Surrogate-model predictions for real and hypothetical materials

| Crystal | Symmetry | System | Functional | Remark | Valence band maximum below the vacuum level [eV] |
|---|---|---|---|---|---|
| Mg4ZnSe5 | Cmc21 | (100) surface, from the bulk band edges | ML-r2SCAN+rVV10 | - | 6.51 |
| AlGaP2 | I-42d, #122 | (110) slab, from the bulk band edges | ML-HSE06 hybrid DFT | - | 6.00 |
| Al2PSb | P-4m2, #115 | (112) slab, from the bulk band edges | ML-HSE06 hybrid DFT | - | 5.33 |
| AlSbSe3 | Pnma | (001) surface, from the bulk band edges | ML-r2SCAN+rVV10 | - | 5.66 |
| HoIrTe | P213, #198 | (100) slab, from the bulk band edges | ML-HSE06 hybrid DFT | 4f levels left out | 4.08 |
| BaSr2CaW3O13 | I4/m | (110) surface, from the bulk band edges | ML-r2SCAN meta-GGA | - | 6.35 |
| MgO2Sr | I41/amd, #141 | (001) slab, from the bulk band edges | ML-r2SCAN meta-GGA | - | 3.92 |
| Be2Nb2O11Sn2Th | P1, #1 | (110) slab, from the bulk band edges | ML-r2SCAN meta-GGA | - | 5.72 |
| O14Sr5Te3 | Cc, #9 | (001) slab, from the bulk band edges | ML-r2SCAN meta-GGA | - | 4.89 |
| Sn(NH3)Br2 | Cm | (001) surface, from the bulk band edges | ML-r2SCAN meta-GGA | - | 5.42 |
| Al2O5Ti | C2/c, #15 | (111) slab, from the bulk band edges | ML-HSE06 hybrid DFT | - | 8.19 |
| Cu2MgSiTe4 | Cc, #9 | (010) slab, from the bulk band edges | ML-r2SCAN+rVV10 | - | 5.10 |
| BeMgO7P2 | P-1, #2 | (101) slab, from the bulk band edges | ML-HSE06 hybrid DFT | - | 9.51 |
| LaO8PTbV | P-1, #2 | (1-10) slab, from the bulk band edges | ML-HSE06 hybrid DFT | 4f levels left out | 8.38 |
| Ac2MgO12Sr2W2 | R-3, #148 | (01-12) slab, from the bulk band edges | ML-r2SCAN meta-GGA | - | 5.37 |
| tetragonal MnO4V2 | I41/a, #88 | (101) slab, from the bulk band edges | ML-r2SCAN+U | - | 3.52 |
| O3PdTlY | C2/m, #12 | (10-1) slab, from the bulk band edges | ML-r2SCAN meta-GGA | - | 4.40 |
| MoO14P2Sr2V2 | Cc, #9 | (010) slab, from the bulk band edges | ML-HSE06 hybrid DFT | - | 6.76 |
| La4N2Te3 | Pnma | (101) surface, from the bulk band edges | ML-r2SCAN+rVV10 | - | 4.53 |
| In2O5Zn2 | R3m, #160 | (11-20) slab, from the bulk band edges | ML-r2SCAN meta-GGA | - | 5.90 |
| Mg2TaN3 | Cmc21 | (010) surface, from the bulk band edges | ML-r2SCAN meta-GGA | - | 4.79 |
| GaLiS4Sr2 | P21/m, #11 | (201) slab, from the bulk band edges | ML-HSE06 hybrid DFT | - | 5.02 |
| CoCs2O6 | Fm-3m, #225 | (210) slab, from the bulk band edges | ML-r2SCAN+U | - | 5.40 |
| Gd10O16Sr | R3m, #160 | (11-20) slab, from the bulk band edges | ML-HSE06 hybrid DFT | - | 5.04 |
| As2SeTe2 | Pnnm, #58 | (110) slab, from the bulk band edges | ML-HSE06 hybrid DFT | - | 5.02 |
| Na2S5Zn4 | P21/c, #14 | (001) slab, from the bulk band edges | ML-HSE06 hybrid DFT | - | 5.42 |
| thortveitite-type As2Cu2O7 | - | (11-1) slab, from the bulk band edges | ML-HSE06 hybrid DFT | - | 8.82 |
| Hf7Cu4GeO20 | P2/c | (010) surface, from the bulk band edges | ML-HSE06 hybrid DFT | - | 7.84 |
| Ga3O7Ta | Cmcm, #63 | (100) slab, from the bulk band edges | ML-r2SCAN meta-GGA | - | 7.28 |
| TiSn6O8 | F-43m | (331) surface, from the bulk band edges | ML-r2SCAN meta-GGA | - | 5.24 |
| B2Cd3O21Sn3Ti6 | P-1, #2 | (110) slab, from the bulk band edges | ML-r2SCAN meta-GGA | - | 5.75 |
| CaCu2F8 | C2 | (20-1) surface, from the bulk band edges | ML-r2SCAN meta-GGA | - | 9.66 |